an ML model of the study of a defect (r2SCAN, against HSE06's band edges) gives the H interstitial in BaCu2Te2 (Pnma) (remark: further charges may be stable) a defect's formation energy in mid-gap, under the growth that favours it of 1.5 eV.